Estimates for ideal, clean interfaces

ML-estimated r2SCAN+rVV10 gives PaAs2(001) covered by Ru4Si3(001) a work of interfacial separation of 2.35 J/m^2. ML-estimated r2SCAN+rVV10 predicts that Ag2SO4(001) covered by Mg2GeO4(111) has a work of interfacial separation of 1.81 J/m^2. ML-estimated r2SCAN+rVV10 gives Cr(110) on NiSi(111) (MnP structure) (remark: this method has passed no lab check, and failed one on pairs that react) a work of separation (WoS) of 4.18 J/m^2. ML-estimated r2SCAN+rVV10 gives Pt2Si(112) covered by CuTe(001) a work of interfacial separation of 0.96 J/m^2. ML-estimated r2SCAN+rVV10 gives Co2Al9(001) covered by Tb(0001) a work of interfacial separation of 3.15 J/m^2. ML-estimated r2SCAN+rVV10 gives R-3m RbSmO2(10-14) on P4/mmm K2PdCl4(100) a work of interfacial separation of 0.58 J/m^2. ML-estimated r2SCAN+rVV10 predicts that Co2AlSi2(01-11) covered by Ir2P(100) has a work of interfacial separation of 5.41 J/m^2. ML-estimated r2SCAN+rVV10 gives ScSi(010) covered by V3Si(110) a work of interfacial separation of 3.28 J/m^2. ML-estimated r2SCAN+rVV10 gives I4/mmm NbPd3(001) on I-42m Ag2ZnSnS4(001) (remark: this method failed a lab check: work of separation) a work of interfacial separation of 2.39 J/m^2. ML-estimated r2SCAN+rVV10 predicts that AgScSe2(10-10) covered by Sr(10-11) (remark: this method failed a lab check: work of separation) has a work of interfacial separation of 1.58 J/m^2. ML-estimated r2SCAN+rVV10 gives P4/mcc TaTe4(100) on R-3c IrF3(10-11) (remark: this method failed a lab check: work of separation) a work of interfacial separation of 1.16 J/m^2. ML-estimated r2SCAN+rVV10 gives ZrAl3(101) covered by NiAl(110) a work of interfacial separation of 2.85 J/m^2. ML-estimated r2SCAN+rVV10 predicts that hexagonal MoTe2(0001) covered by TiRu(111) (remark: this method failed a lab check: work of separation) has a work of interfacial separation of 1.66 J/m^2. ML-estimated r2SCAN+rVV10 gives R-3m RbTmO2(10-14) on P21/m HfSe3(10-1) a work of interfacial separation of 0.57 J/m^2. ML-estimated r2SCAN+rVV10 gives TaB2(10-12) covered by LaMg3(110) a work of interfacial separation of 2.88 J/m^2. ML-estimated r2SCAN+rVV10 predicts that Im-3 IrP3(100) on I41/a BaMoO4(001) has a work of interfacial separation of 0.57 J/m^2. ML-estimated r2SCAN+rVV10 gives hexagonal NbN(10-11) covered by TiAl3(112) a work of interfacial separation of 3.24 J/m^2. ML-estimated r2SCAN+rVV10 predicts that Fd-3m LiZn(110) on Pnnm RuSb2(010) (remark: this method failed a lab check: work of separation) has a work of interfacial separation of 1.67 J/m^2. ML-estimated r2SCAN+rVV10 predicts that Pd7Se4(010) covered by Ni2Si(100) has a work of interfacial separation of 3.03 J/m^2. ML-estimated r2SCAN+rVV10 predicts that NdS2(100) covered by VFeSb(100) has a work of interfacial separation of 2 J/m^2. ML-estimated r2SCAN+rVV10 gives ScF3(100) covered by LaTe(100) (remark: this method failed a lab check: work of separation) a work of interfacial separation of 0.66 J/m^2. ML-estimated r2SCAN+rVV10 gives Tl(0001) covered by cubic TaN(100) a work of interfacial separation of 1.02 J/m^2. ML-estimated r2SCAN+rVV10 predicts that ilmenite-type CaSnO3(10-14) covered by SrHfO3(001) has a work of interfacial separation of 2.11 J/m^2. ML-estimated r2SCAN+rVV10 predicts that R-3c Ni3C(11-23) on Fd-3m C(100) (remark: this method failed a lab check: work of separation) has a work of interfacial separation of 4.22 J/m^2. ML-estimated r2SCAN+rVV10 predicts that Cmcm YGe(010) on Im-3m Cr(100) has a work of interfacial separation of 2.27 J/m^2. ML-estimated r2SCAN+rVV10 gives cubic GeTe(100) covered by hexagonal C(0001) (remark: this method failed a lab check: work of separation) a work of interfacial separation of 0.3 J/m^2. ML-estimated r2SCAN+rVV10 gives ferroelectric orthorhombic ZrO2(110) covered by Mo3Te4(01-12) (remark: this method failed a lab check: work of separation) a work of interfacial separation of 0.7 J/m^2. ML-estimated r2SCAN+rVV10 predicts that Cmcm YSi(111) on P42/mnm SnO2(100) (remark: this method failed a lab check: work of separation) has a work of interfacial separation of 2.19 J/m^2. ML-estimated r2SCAN+rVV10 predicts that BaMg2P2(0001) covered by Hf(10-11) (remark: this method failed a lab check: work of separation) has a work of interfacial separation of 1.63 J/m^2. ML-estimated r2SCAN+rVV10 predicts that P63/mmc Be(0001) on R-3c Al2O3(0001) (remark: this method failed a lab check: work of separation) has a work of interfacial separation of 0.87 J/m^2. ML-estimated r2SCAN+rVV10 predicts that Mg2Sn(110) covered by ThNi2(10-11) (remark: this method failed a lab check: work of separation) has a work of interfacial separation of 1.78 J/m^2. ML-estimated r2SCAN+rVV10 gives R-3m LaCuO2(01-12) on Immm CsS(011) a work of interfacial separation of 0.56 J/m^2.